Surrogate-model predictions

[ML-predicted r2SCAN+rVV10] Lu2O3(100) deposited on Rb2PtC2(10-10): work of interfacial separation = 0.61 J/m2
[ML-predicted r2SCAN+rVV10] Zn(0001) on Si2N2O(010) (sinoite structure) (remark: this method failed its lab check): work of separation (WoS) = 1.19 J/m2